{"compound": "HfSi2O6", "space_group": "C2", "method": "ML-HSE", "ε∞": 2.4}
{"compound": "GdTiSbO6", "space_group": "P312", "method": "ML-HSE", "ε∞": 4.0}
{"compound": "Tb2PdO4", "space_group": "Cmce", "method": "ML-HSE", "ε∞": 5.0}
{"compound": "MgVBr4", "space_group": "P2/m", "method": "ML-HSE", "ε∞": 3.4}
{"compound": "Ca4FeSbO8", "space_group": "Cmmm", "method": "ML-HSE", "ε∞": 3.7}
{"compound": "BaCu2S2", "space_group": "Fddd", "method": "ML-r²SCAN", "ε∞ (r2SCAN)": 8}
{"compound": "SiCr2SnF6", "space_group": "R3", "method": "ML-HSE", "ε∞": 3.3}
{"compound": "Mn2MgTe2Se", "space_group": "Imm2", "method": "ML-r²SCAN", "ε∞ (r2SCAN)": 5.8}
{"compound": "CaV2(PO4)2", "space_group": "C2/c", "method": "ML-r²SCAN", "ε∞ (r2SCAN)": 3.3}
{"compound": "LiUO2(AsO4)", "space_group": "P-1", "method": "ML-r²SCAN", "ε∞": 3.2}
{"compound": "BaAl2Se2S2", "space_group": "Cccm", "method": "ML-r2SCAN and r2SCAN+rVV10", "ε∞": 4.4}
{"compound": "MoSeO3·H2O", "space_group": "P212121", "method": "ML-HSE", "ε∞": 3.8}